Estimates for ideal, clean interfaces

crystal  functional  remark  work of separation [J m-2]
Au(111) (Fm3̄m)/Ni₃Se₂(101̄1) (R32) interface  estimated r²SCAN+rVV10  -  1.27
TiW(100) (Fd3̄m) [bcc (100)]/TaN(112̄0) (P6̄2m) interface  estimated r²SCAN+rVV10  -  4.16
SnS₂(0001) (P3̄m1)/CaTiO₃(010) (Pnma) interface  estimated r²SCAN+rVV10  -  0.47
CoGa(110) (Pm3̄m)/LaPb₃(110) (Pm3̄m) interface  estimated r²SCAN+rVV10  -  1.86
SiC(111)B (F4̄3m)/CaF₂(111) (Fm3̄m) interface  estimated r²SCAN+rVV10  -  0.65
C(100) (Fd3̄m)/ZrS₂(0001) (P3̄m1) interface  estimated r²SCAN+rVV10  -  1.53
P42/mnm V8N(110) on Pm-3m ErMg(100)  estimated r²SCAN+rVV10  -  3.21
Ir₂Si(100) (Pnma)/NbN(101̄1) (P6̄m2) interface  estimated r²SCAN+rVV10  -  4.94
Pm-3m HfIr3(100) on P-3m1 Sc2C(0001)  estimated r²SCAN+rVV10  -  5.17
P-6m2 NbN(10-10) on P4/nmm BiOF(001)  estimated r²SCAN+rVV10  this method failed a lab check: work of separation  0.57
V(100) (Im3̄m)/SnF₃(100) (Fm3̄m) interface  estimated r²SCAN+rVV10  this method failed a lab check: work of separation  3.05
TiTe₂(0001) (P3̄m1)/Ga₂O₃(0001) (R3̄c) interface  estimated r²SCAN+rVV10  this method failed a lab check: work of separation  0.37